Estimated by a model fitted to DFT

ML-predicted HSE06 gives a complex of Fe replacing a Mo atom and a P atom occupying a S site in molybdenite (MoS2) in P63/mmc (remark: shallow levels aren't counted) a 0/-1 ionization level above the VBM of 0.17 eV. ML-estimated HSE06 gives Cr occupying one C site with Li at an interstitial site as its nearest neighbour in 4H-SiC (remark: shallow levels aren't counted) a transition level above valence band (+1/0) of 2.26 eV. estimated HSE06 predicts that an extra Cr atom between lattice sites directly beside S on the Si sublattice in silicon (remark: shallow levels aren't counted) has a position of the +2/+1 level above the VBM of 0.1 eV. ML-estimated HSE06 predicts that the 1NN complex of substitutional Ga on the La site with a single Zr atom replacing La in hexagonal La2O3 in P-3m1 (remark: shallow levels aren't counted) has a transition level above valence band (-1/-3) of 4.89 eV. ML-predicted HSE06 gives Be at an interstitial site as a nearest neighbour of Br occupying one O site in monoclinic HfO2 (remark: shallow levels aren't counted) a -1/-3 level relative to the VBM of 5.62 eV. estimated HSE06 predicts that one K atom in an interstitial position adjacent to the Zr_Al substitutional defect in alpha-Al2O3 (remark: shallow levels aren't counted) has a E(-1/-2) − E_VBM of 7.79 eV. ML-estimated HSE06 gives the nearest-neighbour pair of a single N atom replacing O and Ti at a site normally held by La in rhombohedral LaAlO3 in R-3c (remark: shallow levels aren't counted) a ε(+5/+4) − E_V of 0.25 eV. surrogate HSE06 predicts that a single Be interstitial paired with a single W atom replacing Ga at nearest-neighbour distance in crystalline InGaZnO4, with Ga and Zn ordered in rows (remark: shallow levels aren't counted) has a location of ε(+2/+1) above the valence band edge of 2.88 eV. surrogate HSE06 gives the 1NN complex of Mn at an interstitial site with a vacant Ge site in zinc-blende SiGe in F-43m (an ordered alloy) (remark: shallow levels aren't counted) a transition level for +1/0 relative to the VBM of 0.12 eV. estimated HSE06 gives Mn on Al's site next to Y on Al's site in wurtzite AlN (remark: shallow levels aren't counted) a (+1/0) level measured from the valence band maximum of 1.33 eV. ML-HSE06 gives the Si_In substitutional defect as a nearest neighbour of S substituting for O in bixbyite In2O3 in Ia-3 (remark: shallow levels aren't counted) a transition level above valence band (+7/+5) of 0.43 eV. surrogate HSE06 predicts that the Al_Zr-As_Zr complex in monoclinic ZrO2 (remark: shallow levels aren't counted) has a ε(+2/+1) above the valence band maximum of 0.49 eV.